Please note that all values here are machine-learned estimates of the indicated method's results, not actual calculations or measurements. Some random noise has been added.

For reference, the surrogate HSE06 pair dissociation energy (energy needed to split the neutral pair into isolated neutral defects) for a single Cl interstitial with one Pd atom in an interstitial position as its nearest neighbour in In0.5Ga0.5As, with In and Ga in alternate (001) planes (the real alloy is mostly random) is about 0.2 eV.
Property: segregation energy (minimum dopant energy over interface sites minus its energy within the semiconductor); system: the YGe/Si(111) heterointerface hosting the Se-on-Si substitution (remark: an idealized interface); surrogate r2SCAN value: -2.3 eV.
For Os on Si(110) with Zn at an interstitial site at the interface (remark: an idealized interface), the surrogate r2SCAN solute segregation energy (energy with the dopant at its preferred interface site less that with it in the semiconductor) is -1.4 eV.
The pair dissociation energy (energy needed to split the neutral pair into isolated neutral defects) that surrogate HSE06 assigns to Ge with one Pt atom in an interstitial position sitting right next to an extra Pt atom between lattice sites is about 1.0 eV.
In the case of Ge containing Li at an interstitial site and the Cl_Ge substitutional defect as nearest neighbours (remark: all defects neutral), the defect-defect binding energy from surrogate HSE06 is about 1.3 eV.
Within surrogate r2SCAN, the solute segregation energy (energy with the dopant at its preferred interface site less that with it in the semiconductor) for one Zn atom in place of a host Si atom at the junction of Sr and Si(001) (remark: an idealized interface) comes to -2.14 eV.
The value we adopt for the surrogate HSE06 neutral complex binding energy of W at a site normally held by Ga and one Zn atom in an interstitial position in adjacent positions in the GaAs (F-43m) lattice is 1.0 eV.
For the S-on-O substitution next to one Si atom in place of a host Y atom in Y2O3 (Ia-3), surrogate HSE06 gives the pair binding energy (neutral charge states, negative if unbound) as 0.87 eV.
